Estimates from a network trained on simulations for known or invented materials (not calculations).

Formula; Method; Interfacial energy σ [J/m²]
Zr2Si contact on CdSe(10-10); ML-r²SCAN; -0.07
ZrMo2 contact on CdTe(110); ML-r²SCAN; 0.70
VPd3 on AlGaN2(10-10); ML-r²SCAN; 1.50
CoAl contact on BeTe(110); ML-r²SCAN; 1.43